Ag3BF6 [R-3c], (01-12) surface; ML-r2SCAN meta-GGA; *OH adsorption energy ΔE from r2SCAN 1.46 eV
BaLaV2O6 [P4/nmm], (103) surface; an ML model of the study of adsorption in HSE06 (starting from r²SCAN's structures); E$_{ads}$ of H$_{2}$O (HSE06) -0.84 eV
BePRh(111) [F$\bar{4}$3m]; ML-RPBE; RPBE adsorption energy of H -0.13 eV
InPd$_{2}$Sr(010) [Pna2$_{1}$]; ML-RPBE; ΔE_OH* (RPBE) -1.03 eV
Hf4NbZnInGa [P4/mmm], (112) surface; an ML model of the study of adsorption in HSE06 (starting from r²SCAN's structures); H adsorption energy (HSE06) -1.31 eV
DyO$_{2}$Rb(01$\bar{1}$5) [R$\bar{3}$m]; an ML model of the study of adsorption in HSE06+D4 (starting from r²SCAN's structures); H* adsorption energy ΔE$_{ads}$ (hybrid DFT, HSE06+D4) 0.34 eV
BRe(010) [Cmcm]; ML-RPBE; RPBE adsorption energy of H -0.36 eV
ordered IrSn$_{0.6}$Si$_{0.4}$(11$\bar{2}$0) [R$\bar{3}$m]; ML-RPBE; RPBE adsorption energy of H -0.56 eV
Rh$_{7}$Th$_{2}$(01$\bar{1}$8) [R$\bar{3}$m]; ML-RPBE; RPBE adsorption energy of H -0.68 eV
Ga$_{4}$N(110) [Im$\bar{3}$m]; ML-RPBE; ΔE_OH* (RPBE) -0.34 eV
Cr2RhN [R3m], (01-15) surface; ML-RPBE; RPBE adsorption energy of H -0.59 eV
Co$_{3}$CuN(210) [Pm$\bar{3}$m]; an ML model of the study of adsorption in HSE06+D4 (starting from r²SCAN+rVV10's structures); O* adsorption energy ΔE$_{ads}$ (hybrid DFT, HSE06+D4) -0.26 eV